Surrogate-model predictions for possibly hypothetical materials (not calculations)

| crystal | symmetry | system | functional | result |
|---|---|---|---|---|
| U2CuP | P2_1/m, no. 11 | - | ML-DFT-r2SCAN | unscreened plasma energy of the conduction electrons 1.92 eV |
| Mg2NiB2 | P4/mbm, no. 127 | (201) surface plane | ML-DFT-r2SCAN | direction-averaged surface stress (tensile positive) 1.27 N/m |
| SrCuAl3 | I4mm, no. 107 | - | ML-DFT-r2SCAN | optical dielectric constant (imaginary part, 633 nm) 20.0 |
| C10H12Cl2N2Pd | C2/c, no. 15 | - | ML-r²SCAN+rVV10 shifted to the HSE06 gap | long-wavelength limit of the optical refractive index n_∞ 1.79 |
| Zr4TaZn3 | R-3m | - | ML-DFT-r2SCAN | shear wave velocity 2.19 km s⁻¹ |
| Sr2NiFeO3S | P4/nmm, no. 129 | - | ML-DFT-r2SCAN | transverse contraction ratio 0.261 |
| Na2Ti(NO3)6 | P2_1/c, no. 14 | - | ML-DFT-r2SCAN | C66 7.4 GPa |
| ScGaGeO5 | P4mm, no. 99 | - | ML-DFT-r2SCAN | estimated direct band gap 3.51 eV |
| Ca2NiGa7 | P-4m2 | - | ML-DFT-r2SCAN | absorption cross section per unit volume of a small sphere in water from 700 to 1350 nm 5.55 μm²/μm³ |
| Co3Ni4O10Cl2 | P-1, no. 2 | - | ML-r²SCAN+U | molecular-field ordering temperature 265 K |
| LiBa2IO6 | P2_1/c, no. 14 | (001) surface plane, from the bulk band edges | ML-DFT-r2SCAN | E_vac − E_CBM 1.00 eV |
| CsBiMgBr6 | P312 | - | ML-r²SCAN+rVV10 | universal anisotropy 1.23 |